ML-r2SCAN with HSE06's shift gives amorphous Sn68In20Fe12 oxide (remark: a learned potential made the glass; this method failed a lab check) a predicted Tauc gap of 2.32 eV.
an ML model of a learned potential gives amorphous MgO-Ga₂O₃-TiO₂ (molar ratio 60.6:21.2:18.2) a density of 3.77 g/cm³.
ML-r2SCAN+U and HSE06 gives GaMoO₃ (C2/c) a static dielectric constant of 8.6.
ML-r2SCAN+rVV10 predicts that amorphous In₂O₃-SnO₂-SiO₂ (molar ratio 47.1:30.9:22.1) (remark: a learned potential made the glass) has a density of 6.18 g/cm³.
an ML model of a learned potential predicts that amorphous Si76Sr24 oxide has a density of 2.80 g/cm³.
ML-r2SCAN predicts that MnY₂PdO₅ (C2) has a mean linear thermal expansion at 300 K of 7.5 ppm/K.
ML-r2SCAN+rVV10 gives amorphous Te₃₄Ge₂₉Si₂₆Ga₁₁ (remark: a learned potential made the glass) a Young's modulus of 47.2 GPa.
an ML model of the study of a defect (r2SCAN, against HSE06's band edges) gives C on Se's site in Sc2Se3 (Fddd) (remark: further charges may be stable) a defect's formation energy in mid-gap, under the growth that favours it of 3.12 eV.